# Neural-network predictions for materials that may not exist

ML-r2SCAN+rVV10 run on ZrNI in bilayer form (remark: this method failed a lab check) finished: work of separation W_sep = 0.261 J/m2
ML-r2SCAN+rVV10 run on TaOCl2 in bilayer form (remark: this method failed a lab check) finished: work of separation W_sep = 0.227 J/m2
ML-r2SCAN+rVV10 run on AsTeO4(OF) in bilayer form (remark: this method failed a lab check) finished: work of separation W_sep = 0.448 J/m2
ML-r2SCAN+rVV10 run on FeCl3 in bilayer form (remark: this method failed a lab check) finished: work of separation W_sep = 0.192 J/m2
ML-r2SCAN+rVV10 run on ZrTeS in bilayer form (remark: this method failed a lab check) finished: work of separation W_sep = 0.283 J/m2
ML-r2SCAN+rVV10 run on NbO2I in bilayer form (remark: this method failed a lab check) finished: work of separation W_sep = 0.267 J/m2
ML-r2SCAN+rVV10 run on bilayer Mg2Co2Se5 (remark: this method failed a lab check) finished: work of separation W_sep = 0.355 J/m2
ML-r2SCAN+rVV10 run on CoNiS4 in bilayer form (remark: this method failed a lab check) finished: work of separation W_sep = 0.791 J/m2
ML-r2SCAN+rVV10 run on bilayer PdTeSe (remark: this method failed a lab check) finished: work of separation W_sep = 0.597 J/m2
ML-r2SCAN+rVV10 run on Hf2AsTe2 in bilayer form (remark: this method failed a lab check) finished: work of separation W_sep = 0.352 J/m2
ML-r2SCAN+rVV10 run on ZrI2 in bilayer form (remark: this method failed a lab check) finished: work of separation W_sep = 0.250 J/m2
ML-r2SCAN+rVV10 run on PdSeS in bilayer form (remark: this method failed a lab check) finished: work of separation W_sep = 0.413 J/m2
ML-r2SCAN+rVV10 run on PdSeO in bilayer form (remark: this method failed a lab check) finished: work of separation W_sep = 0.444 J/m2
ML-r2SCAN+rVV10 run on FeS in bilayer form (remark: this method failed a lab check) finished: work of separation W_sep = 0.329 J/m2
ML-r2SCAN+rVV10 run on Sb6AgTe6 in bilayer form (remark: this method failed a lab check) finished: work of separation W_sep = 0.374 J/m2
ML-r2SCAN+rVV10 run on GeI2 in bilayer form (remark: this method failed a lab check) finished: work of separation W_sep = 0.202 J/m2
ML-r2SCAN+rVV10 run on VFe2Te3 in bilayer form (remark: this method failed a lab check) finished: work of separation W_sep = 0.329 J/m2
ML-r2SCAN+rVV10 run on AuMnTe in bilayer form (remark: this method failed a lab check) finished: work of separation W_sep = 0.408 J/m2
ML-r2SCAN+rVV10 run on Nb3SBr7 in bilayer form (remark: this method failed a lab check) finished: work of separation W_sep = 0.248 J/m2
ML-r2SCAN+rVV10 run on FeC4N2H8O4 in bilayer form (remark: this method failed a lab check) finished: work of separation W_sep = 0.443 J/m2
ML-r2SCAN+rVV10 run on MnSe3 in bilayer form (remark: this method failed a lab check) finished: work of separation W_sep = 0.368 J/m2
ML-r2SCAN+rVV10 run on NbOCl2 in bilayer form (remark: this method failed a lab check) finished: work of separation W_sep = 0.218 J/m2
ML-r2SCAN+rVV10 run on LiInCl4O12 in bilayer form (remark: this method failed a lab check) finished: work of separation W_sep = 0.316 J/m2